Estimates from a network trained on simulations for known or invented materials.

[ML-DFT (r2SCAN)] (110)-oriented orthorhombic MgBe3Te4 surface in Pmn2_1, from the bulk band edges: ionization potential = 5.55 eV
[ML-hybrid DFT (HSE06)] Cs2Co2O(VO4)2 in P-1, (012) surface, from the bulk band edges: ionization potential = 7.33 eV
[ML-hybrid DFT (HSE06)] (-211)-oriented triclinic Ga2Si4O11 surface in P1, from the bulk band edges: ionization potential = 8.96 eV
[ML-hybrid DFT (HSE06)] (20-25)-oriented rhombohedral Bi2GeSe4 surface in R-3m, from the bulk band edges: ionization potential = 5.16 eV
[ML-r2SCAN+U] Ca2SiO4 in C2/c, (110) surface, from the bulk band edges: ionization potential = 5.35 eV
[ML-hybrid DFT (HSE06)] (010)-oriented monoclinic NaMg2InS4 surface in Cm, from the bulk band edges: ionization potential = 6.26 eV
[ML-hybrid DFT (HSE06)] (101)-oriented tetragonal CaZn2P2 surface in I4/mmm, from the bulk band edges: ionization potential = 4.31 eV
[ML-hybrid DFT (HSE06)] Zn2MgO3 in Pmmn, (001) surface, from the bulk band edges: ionization potential = 6.05 eV